ML estimates for possibly hypothetical materials (not calculations)

Task: estimate the ML-HSE06 result for orthorhombic strontium calcium copper telluride SrCaCuTe₃ in Cmcm, #63.
Answer: predicted band gap 0.00 eV

Task: estimate the ML-r2SCAN result for the (110) surface of Y3TlN in Pm-3m.
Answer: E_vac − E_F 2.70 eV

Q: What does ML-r2SCAN+rVV10 with HSE06 band edges give for an ErMg(100)/SrCuAs(0001) stack (remark: this method failed a lab check; 4f levels left out)?
A: The Schottky barrier Φ_n is 0.62 eV.

Q: What does ML-r2SCAN+rVV10 with HSE06 band edges give for a ScRh₃(100)/SeO₂(100) stack (remark: this method failed a lab check)?
A: The Schottky barrier Φ_n is 2.24 eV.

Q: What does ML-r2SCAN+U+rVV10 give for triclinic Br₄ClMo in P1̄, #2?
A: The electron effective mass is 2.47 m0.

Q: What does ML-r2SCAN with HSE06's shift give for non-crystalline As₀.₁Se₀.₂₅S₀.₆₅ (remark: a learned potential made the glass; this method failed a lab check)?
A: The predicted Tauc gap energy E_T is 2.01 eV.

Task: estimate the ML-r2SCAN result for a V₃Rh/c-BN(001) Schottky junction.
Answer: interfacial energy 3.47 J m⁻²

Q: What does ML-r2SCAN+rVV10 with HSE06 band edges give for ML SnS₂ contacted by Ru(101̄0) (remark: this method failed a lab check)?
A: The Schottky barrier Φ_n is 0.83 eV.

Q: What does ML-HSE06 give for tetragonal palladium aluminum oxide PdAl₂O₄ in P4₂/mbc, #135?
A: The high-frequency dielectric constant is 3.94.

Task: estimate the ML-r2SCAN result for cubic zirconium platinum germanide ZrPtGe in F4̄3m, #216 (at 300 K).
Answer: isotope-pure lattice thermal conductivity (LTC) 16.8 W/m-K

Q: What does ML-PBEsol give for ScZr2W in Fm-3m?
A: The predicted band gap is 0.00 eV.

Q: What does ML-r2SCAN+rVV10 give for the HfSnTe₄ bilayer (remark: this method failed a lab check)?
A: The reversible work of separation per unit interface area is 0.328 J m⁻².

Q: What does ML-r2SCAN give for monoclinic calcium zinc molybdenum oxide Ca₂ZnMoO₆(010) in P2₁/c, #14?
A: The valence band maximum below the vacuum level is 6.49 eV.

Task: estimate the ML model of a learned potential result for amorphous Ge11Ga5Te84.
Answer: mass density 5.51 g/cm^3

Task: estimate the ML-r2SCAN result for monoclinic lithium cadmium aluminum selenide LiCdAlSe₃ in Cm, #8.
Answer: direction-averaged phonon thermal conductivity of the isotopically pure crystal at 300 K from the Boltzmann transport equation with r2SCAN 5.6 W/m-K

Task: estimate the ML-HSE06 result for triclinic barium mercury oxide BaHgO₂ in P1̄, #2.
Answer: ΔE_f -1.58 eV/atom